Learned estimates of DFT results for real and hypothetical materials (not calculations):

Calculations on the Sb_Ge defect in beta-NaFeO2-type CdGeN2 with ML-r2SCAN with HSE06 band edges (remark: further charges may be stable) yield an acceptor ionization energy (0/-) of 2.57 eV.

Calculations on vanadium incorporated on the Be sublattice in cubic BeS (F-43m, #216) with ML-DD-RSH-CAM (remark: further charges may be stable) yield an acceptor ionization energy (0/-) of 4.41 eV.

Calculations on the C_Te defect in stannite Cu2FeSnTe4 with ML-DD-RSH-CAM (remark: further charges may be stable) yield an acceptor ionization energy (0/-) of 0.18 eV.

With ML-HSE06, we obtain for the N_Se defect in monoclinic Al2Se3 (Cc, #9) (remark: further charges may be stable) an acceptor ionization energy (0/-) of 0.39 eV.

With ML-HSE06, we obtain for vanadium incorporated on the Nb sublattice in rhombohedral Ca2LaNbO6 (R3, #146) (remark: further charges may be stable) an acceptor ionization energy (0/-) of 2.97 eV.

With ML-r2SCAN with HSE06 band edges, we obtain for O on P's site in MgSiAsP (Cc) (remark: further charges may be stable) an acceptor ionization energy (0/-) of 1.29 eV.

Calculations on the V_Al defect in tetragonal LiAlSe2 (P-4m2, #115) with ML-r2SCAN with HSE06 band edges (remark: further charges may be stable) yield an acceptor ionization energy (0/-) of 1.31 eV.

Calculations on N on O's site in MgAl2O(BO3)2 (R32) with ML-DD-RSH-CAM (remark: further charges may be stable) yield an acceptor ionization energy (0/-) of 5.64 eV.